Surrogate-model predictions

{"compound": "ZrNi3(10-10) (P63/mmc) deposited on titanium monoselenide (10-10) (P63/mmc)", "method": "surrogate r2SCAN+rVV10", "separation work [J m-2]": 2.4}
{"compound": "trinickel diselenide (01-12) (R32) deposited on iron palladium (101) (P4/mmm)", "method": "surrogate r2SCAN+rVV10", "separation work [J m-2]": 1.8}
{"compound": "barium(110)/yttrium tantalate (010) (M′-fergusonite structure) stack", "method": "surrogate r2SCAN+rVV10", "remark": "this method failed a lab check: a work of adhesion's change between two substrates", "ideal work of separation (W_sep) [J m-2]": 0.9}
{"compound": "CoPt(001) (P4/mmm) deposited on PrSF(001) (P4/nmm)", "method": "surrogate r2SCAN+rVV10", "remark": "this method failed a lab check: work of separation", "separation work [J m-2]": 2.2}
{"compound": "P-6m2 TaN(10-11) on Pnma PtGe(001)", "method": "surrogate r2SCAN+rVV10", "separation work [J m-2]": 3.6}
{"compound": "zirconium dihydride (112) (I4/mmm) deposited on Cu15Si4(110) (I-43d)", "method": "surrogate r2SCAN+rVV10", "separation work [J m-2]": 3.2}
{"compound": "Cu3Sn(021) (Pmmn) deposited on cesium peroxide (010) (Immm)", "method": "surrogate r2SCAN+rVV10", "remark": "this method failed a lab check: work of separation", "separation work [J m-2]": 0.7}
{"compound": "iron(II,III) oxide (111) (Fd-3m) deposited on calcium orthostannate (010) (Pbam)", "method": "surrogate r2SCAN+rVV10", "remark": "this method failed a lab check: work of separation", "separation work [J m-2]": 1.9}
{"compound": "zirconia(110) (Fm-3m) deposited on magnesium pyrovanadate (001) (P-1)", "method": "surrogate r2SCAN+rVV10", "separation work [J m-2]": 1.4}
{"compound": "iridium(111) (Fm-3m) deposited on gallium arsenide (111)A (F-43m)", "method": "surrogate r2SCAN+rVV10", "remark": "this method failed a lab check: work of separation", "separation work [J m-2]": 2.3}
{"compound": "yttrium antimonide (100) (Fm-3m) deposited on LuIr2(111) (Fd-3m)", "method": "surrogate r2SCAN+rVV10", "separation work [J m-2]": 2.6}
{"compound": "yttrium phosphide (100) (Fm-3m) deposited on ruthenium diboride (110) (Pmmn)", "method": "surrogate r2SCAN+rVV10", "separation work [J m-2]": 1.9}
{"compound": "YMg(100) (Pm-3m) deposited on yttrium antimonide (100) (Fm-3m)", "method": "surrogate r2SCAN+rVV10", "separation work [J m-2]": 1.5}
{"compound": "Ta6S(001) (C2/c) deposited on dinickel germanide (001) (Pnma)", "method": "surrogate r2SCAN+rVV10", "separation work [J m-2]": 5.1}
{"compound": "trinickel diselenide (01-12) (R32) deposited on magnesium dititanate (001) (Cmcm)", "method": "surrogate r2SCAN+rVV10", "remark": "this method failed a lab check: work of separation", "separation work [J m-2]": 0.3}
{"compound": "silicon(111) (Fd-3m) deposited on KErTe2(0001) (R-3m)", "method": "surrogate r2SCAN+rVV10", "separation work [J m-2]": 0.4}